crystal	space group	system	method	result
AsP$_{5}$	Cm, no. 8	temp. 300 K	ML-r2SCAN+rVV10	thermal diffusivity of the lattice 13 mm²/s
indium arsenate (InAsO$_{4}$)	I4$_{1}$/a, no. 88	-	ML-r²SCAN	largest gap in the vibrational density of states (VDOS) 188 cm⁻¹
AuSrSi$_{3}$	I4mm, no. 107	-	ML-r²SCAN	reflectance at 550 nm 52 %
PtIrRh	Pmmn, no. 59	-	ML-r²SCAN	ratio of bulk to shear moduli (K/G) 2.1